BaS2TeO8 (space group R32); ML-r²SCAN shifted to the HSE06 gap with spin–orbit coupling; limiting efficiency of a 0.5-micrometre-thick solar cell based on the direct absorption spectrum 1 %
Y2SeF4 (space group R-3m); ML-r²SCAN shifted to the HSE06 gap; limiting efficiency of a 0.5-micrometre-thick solar cell based on the direct absorption spectrum 0 %